Surrogate-model predictions for known or invented materials (not simulated directly):

When the (1 0 0) surface plane of CaAu3 (space group Pm-3m) is calculated with ML-DFT (r2SCAN), the mean in-plane tensile surface stress is 0.89 N/m.
We ran ML-DFT (r2SCAN) on the (10-11) surface plane of ScCo2 (space group P63/mmc) and found that its mean in-plane tensile surface stress is 2.25 N/m.